Approximate values: calculated results with some random noise added.

The entry for Sr2Si (100) on top of rhombohedral LaAlO3 (0001) records the approximate r²SCAN+rVV10 with HSE06 band edges valence band offset ΔE_v (positive if lower in LaAlO3) as about 5.11 eV.
The approximate r²SCAN+rVV10 with HSE06 band edges prediction for the valence band offset ΔE_v (positive if lower in SiC) of MgO (100) on top of SiC (110) [F-43m] is about -2.27 eV.
In approximate r²SCAN+rVV10 with HSE06 band edges, the valence band offset ΔE_v (positive if lower in AlInAs2) associated with hexagonal MoS2 (0001) on top of AlInAs2 (112) [zincblende (110)] is -0.52 eV.
The approximate r²SCAN+rVV10 with HSE06 band edges functional places the valence band offset ΔE_v (positive if lower in TiO2) for AgAlSe2 (101) on top of TiO2 (110) [P42/mnm] at 2.45 eV.
Within the approximate r²SCAN+rVV10 with HSE06 band edges approximation, the valence band offset ΔE_v (positive if lower in OsAl2) for CaO (100) on top of OsAl2 (001) takes the value about -5.11 eV.
